# Properties predicted by machine learning for materials that may not exist (not simulated directly)

monoclinic Ba2CoNbO6 (space group P2_1/c), at 300 kelvin; ML-r2SCAN+U; thermal-conductivity-weighted median phonon lifetime: 10.6 ps
monoclinic NaLa2YZr3O11 (space group Cm); ML-r2SCAN shifted to the HSE06 gap; refractive index in the long-wavelength limit: 2.00
monoclinic BaNaScS3 (space group C2/c); ML-r2SCAN with spin–orbit coupling; k-linear spin-splitting coefficient of the valence band: 0.0000 eV Å
monoclinic Cr2As2O7 (space group C2/m); ML-r2SCAN+U; splitting between the top valence band and the next same-spin band: 0.156 eV